ML estimates for known or invented materials:

ML-r²SCAN gives ScIrZr₃ intermetallic in P1, no. 1 an electronic DOS g(EF) of 0.93 per eV per atom.